Machine-learning estimates (not calculations).

According to ML-r2SCAN+rVV10, La₃AgSnS₇ (P6₃, No. 173) has a shear elastic modulus of 29.6 GPa.
According to ML-r2SCAN with HSE06 band edges, the Va_Sr defect in SrLaON (Pbcm, No. 57) (at the chemical potential limit most favorable to the defect) (remark: further charges may be stable) has a ΔHf (EF = E_VBM + Eg/2) of 2.64 eV.
According to ML-r2SCAN, a-SnO₂-BaO-Nb₂O₅ (molar ratio 57:35.5:7.5) (remark: a learned potential made the glass) has a static dielectric constant ε0 of 14.5.
According to ML-r2SCAN, PtAu₃Zn₈ (Fmmm, No. 69) has an enthalpy of formation of -0.25 eV per atom.
At the ML-r2SCAN+rVV10 level, As₁₀H₂₅C₃₅I₃Cl₂ (R3m, No. 160) shows an electron effective mass of 2.19 m₀.
At the ML-r2SCAN level, TiSi₃ deposited on a-ZrO₂, with 7 O/nm² at the interface (remark: a learned potential made the glass) shows an unrelaxed work of separation of 3.09 J/m2.
According to ML-r2SCAN, N and Ta on each other's sites in Ta2ON2 (Cmcm) (charge: 0) has an energy cost of swapping two nearby atoms of 9.26 eV.
At the ML-r2SCAN level, Zn₈N (P4₂/mnm, No. 136) shows a compression modulus of 96 GPa.
At the ML-r2SCAN+rVV10 level, a-As₆₈S₂₃Ge₉ (remark: a learned potential made the glass) shows a mass density of 4.14 g/cm3.
At the ML-BEEF-vdW, on RPBE's structures level, the Hf₂Ti₃Co₂B₄C₅(101) surface (P2₁2₁2₁, No. 19) shows an energy of adsorption Ead of hydrogen at the BEEF-vdW level of -0.69 eV.
At the ML model of a dielectric-dependent hybrid+SOC level, β-(Al₀.₃₇₅Ga₀.₆₂₅)₂O₃/β-Al₁.₅In₀.₂₅Ga₀.₂₅O₃, pseudomorphic on β-Al₁.₅In₀.₂₅Ga₀.₂₅O₃(2̄01) (remark: this method failed a lab check) shows a hole barrier from the first layer into the second layer of 0.01 eV.
At the ML-r2SCAN with HSE06 band edges level, the Ru₂Si–SiGe (110) interface (remark: this method failed a lab check) shows an n-type barrier height of 0.73 eV.